Na3TePCl12? ML-estimated thermal conductivity λ is 0.64 W/m·K. As2 Cd1 Li3 Na1? ML-estimated direct gap is 1.44 eV. Nb1 S4 Y1? ML-estimated linear thermal expansion coefficient is 9 10⁻⁶ K⁻¹. F6 Ho1 K2 Li1 [I4/m]? ML-estimated bulk modulus is 44 GPa.